Machine-learning estimates, not calculations

We ran surrogate HSE06 on the As_Ca-H_i complex in fluorite CaF2 (remark: shallow levels aren't counted) and found that its location of ε(0/-2) above the valence band edge is 6.47 eV.